{"formula": "tetragonal Sc4Al2FeRuC2", "sg": "P4/nmm", "case": "(101) surface", "xc": "ML-BEEF-vdW, on RPBE's structures", "BEEF-vdW oxygen adsorption energy E_ads [eV]": -2.6}
{"formula": "KTlZnB2O5", "sg": "P-1", "case": "(212) surface", "xc": "an ML model of the study of adsorption in HSE06+D4 (starting from r2SCAN's structures)", "E_ads of CO (HSE06+D4) [eV]": -0.3}
{"formula": "monoclinic Sr2CoGe2", "sg": "C2/m", "case": "(111) surface", "xc": "ML-RPBE", "ΔE_ads(CO) at the RPBE level [eV]": -1.5}
{"formula": "orthorhombic SrCu3O4", "sg": "Cmmm", "case": "(001) surface", "xc": "ML-RPBE", "adsorption energy of atomic hydrogen at the GGA-RPBE level [eV]": -0.4}
{"formula": "hexagonal Tb2B2I", "sg": "P63/mmc", "case": "(0001) surface", "xc": "ML-RPBE", "adsorption energy of atomic hydrogen at the GGA-RPBE level [eV]": -0.8}
{"formula": "Cu13Be3Ge2", "sg": "P-6m2", "case": "(0001) surface", "xc": "ML-RPBE", "ΔE_ads(OH) at the RPBE level [eV]": -0.7}
{"formula": "monoclinic SrAl2O4", "sg": "P21", "case": "(10-1) surface", "xc": "an ML model of the study of adsorption in HSE06 (starting from r2SCAN's structures)", "CO adsorption energy (HSE06) [eV]": -0.5}
{"formula": "orthorhombic Sc2RuP", "sg": "Amm2", "case": "(115) surface", "xc": "ML-RPBE", "ΔE_ads(H2O) at the RPBE level [eV]": -0.8}
{"formula": "Nb5Se4", "sg": "I4/m", "case": "(110) surface", "xc": "ML-DFT (r2SCAN)", "ΔE_S* (r2SCAN) [eV]": -1.0}
{"formula": "hexagonal MoFeSi", "sg": "P-62m", "case": "(30-32) surface", "xc": "ML-RPBE", "ΔE_ads(CO) at the RPBE level [eV]": -1.9}
{"formula": "rhombohedral Cu3NiFeSi3", "sg": "R3", "case": "(10-11) surface", "xc": "an ML model of the study of adsorption in HSE06 (starting from r2SCAN's structures)", "HSE06 adsorption energy of H [eV]": -0.3}
{"formula": "orthorhombic AgGe2Te3", "sg": "Immm", "case": "(010) surface", "xc": "an ML model of the study of adsorption in HSE06 (starting from r2SCAN+rVV10's structures)", "CO adsorption energy (HSE06) [eV]": 0.0}
{"formula": "trigonal Ba2Zr2Co3N7", "sg": "P3m1", "case": "(11-20) surface", "xc": "ML-RPBE", "adsorption energy of atomic oxygen at the GGA-RPBE level [eV]": -0.2}
{"formula": "rhombohedral La2Th3CN4", "sg": "R-3m", "case": "(01-12) surface", "xc": "ML-RPBE", "adsorption energy of atomic hydrogen at the GGA-RPBE level [eV]": -0.5}
{"formula": "Zn4Te3", "sg": "I-43d", "case": "(211) surface", "xc": "ML-RPBE", "adsorption energy of atomic oxygen at the GGA-RPBE level [eV]": 0.9}
{"formula": "FeTlSe4", "sg": "Cmmm", "case": "(010) surface", "xc": "ML-RPBE", "ΔE_ads(CO) at the RPBE level [eV]": 0.0}
{"formula": "orthorhombic MgIn2Ga", "sg": "Amm2", "case": "(111) surface", "xc": "ML-RPBE", "ΔE_ads(CH3) at the RPBE level [eV]": 1.0}
{"formula": "hexagonal RhNi3", "sg": "P63/mmc", "case": "(0001) surface", "xc": "an ML model of the study of adsorption in HSE06+D4 (starting from r2SCAN+rVV10's structures)", "hydrogen adsorption energy E_ads at the HSE06-D4 level [eV]": -0.7}
{"formula": "monoclinic Ag4Al3", "sg": "C2/m", "case": "(101) surface", "xc": "ML-RPBE", "adsorption energy of atomic carbon at the GGA-RPBE level [eV]": 3.3}
{"formula": "Cu23In17", "sg": "P1", "case": "(100) surface", "xc": "ML-RPBE", "adsorption energy of atomic hydrogen at the GGA-RPBE level [eV]": 0.0}
{"formula": "rhombohedral Hf2NiAl3", "sg": "R-3m", "case": "(10-14) surface", "xc": "an ML model of the study of adsorption in HSE06 (starting from r2SCAN's structures)", "NH3 adsorption energy (HSE06) [eV]": -1.2}
{"formula": "Ir7Pt4Te", "sg": "P4/mmm", "case": "(001) surface", "xc": "ML-BEEF-vdW, on RPBE's structures", "BEEF-vdW sulfur adsorption energy E_ads [eV]": 0.4}
{"formula": "tetragonal Cs2Mg23Bi8Sb8", "sg": "I422", "case": "(332) surface", "xc": "an ML model of the study of adsorption in HSE06+D4 (starting from r2SCAN's structures)", "hydrogen adsorption energy E_ads at the HSE06-D4 level [eV]": 0.0}
{"formula": "tetragonal ScTi4Zn5", "sg": "P4/mmm", "case": "(111) surface", "xc": "ML-BEEF-vdW, on RPBE's structures", "BEEF-vdW sulfur adsorption energy E_ads [eV]": -3.2}
{"formula": "cubic NbP", "sg": "Fm-3m", "case": "(100) surface", "xc": "an ML model of the study of adsorption in HSE06 (starting from r2SCAN's structures)", "HSE06 adsorption energy of H [eV]": 0.2}
{"formula": "tetragonal BaOsSi3", "sg": "I4mm", "case": "(100) surface", "xc": "ML-RPBE", "adsorption energy of atomic hydrogen at the GGA-RPBE level [eV]": -0.5}
{"formula": "tetragonal LaFeCoC2", "sg": "I-4m2", "case": "(101) surface", "xc": "ML-DFT (r2SCAN)", "ΔE_H* (r2SCAN) [eV]": -0.8}
{"formula": "orthorhombic MnO2", "sg": "Pnma", "case": "(100) surface", "xc": "an ML model of the study of adsorption in HSE06+D4 (starting from r2SCAN's structures)", "E_ads of NH3 (HSE06+D4) [eV]": -1.6}
{"formula": "Ba5PbBi2", "sg": "Cmcm", "case": "(010) surface", "xc": "ML-RPBE", "adsorption energy of atomic oxygen at the GGA-RPBE level [eV]": -1.2}
{"formula": "SrMg3Sn2Ir2", "sg": "Ibca", "case": "(110) surface", "xc": "ML-RPBE", "adsorption energy of atomic sulfur at the GGA-RPBE level [eV]": -1.9}
{"formula": "InAlBiAs", "sg": "I212121", "case": "(101) surface", "xc": "ML-DFT (r2SCAN)", "ΔE_OH* (r2SCAN) [eV]": -1.0}
{"formula": "monoclinic Fr3Li3TeS2", "sg": "Pc", "case": "(100) surface", "xc": "an ML model of the study of adsorption in HSE06+D4 (starting from r2SCAN's structures)", "E_ads of CO (HSE06+D4) [eV]": -0.4}